Compound & Symmetry & Method & Remark & Result \\
\hline
Sb₂S & P-3m1, trigonal & ML-r2SCAN+rVV10 & without LO-TO splitting & top zone-centre optical mode 239 cm-1 \\
BiGaO3/Ba0.5Pb0.5Zr0.5Ge0.5O3 on LaScO3(001) & - & an ML model of a dielectric-dependent hybrid+SOC & this method failed a lab check & conduction band offset Ec(second layer) − Ec(first layer) 1.12 eV \\
Pt3Au on amorphous HfO2 & - & ML-r2SCAN & a learned potential made the glass; this method failed a lab check & effective work function 5.08 eV \\
CsMgSb & P4/nmm, tetragonal & ML-r2SCAN+rVV10 & - & elastic shear modulus 13.2 GPa \\
WSi₂(110)/IrP₃(110) Schottky contact & - & ML-r2SCAN+rVV10 with HSE06 band edges & this method failed a lab check & electron Schottky barrier 1.05 eV \\
Si₁₋ₓGeₓ (x = 0.78125)/Ge₁₋ₓSnₓ (x = 0.0625) heterojunction grown on Ge(110) & - & ML-HSE06+SOC & this method failed a lab check & conduction band offset Ec(second layer) − Ec(first layer) -0.08 eV \\
Lu(0001)/InN(10-10) Schottky contact & - & ML-r2SCAN+rVV10 with HSE06 band edges & this method failed a lab check & electron Schottky barrier -0.83 eV \\
KTa0.75Nb0.25O3/LaAl0.25Ga0.75O3 on SrZrO3(001) & - & an ML model of a dielectric-dependent hybrid+SOC & this method failed a lab check & conduction band offset Ec(second layer) − Ec(first layer) 1.92 eV \\
Ca₂Mg₄Te₃F₆ & P2₁, monoclinic & ML-r2SCAN and r2SCAN+rVV10 & - & static dielectric constant ε0 11.8 \\
Co₂AsTe & P-6m2, hexagonal & ML-r2SCAN, quasi-harmonic to first order & - & αV/3 at 300 K (r2SCAN) 13.8 ppm/°C \\
Li₄V₂O₇(001) surface & P-1, triclinic & an ML model of the study of adsorption in HSE06+D4 (starting from r2SCAN's structures) & - & HSE06+D4 adsorption energy of oxygen 3.82 eV \\
ZrCu₄In & F-43m, cubic & ML-r2SCAN & - & elastic shear modulus 56 GPa \\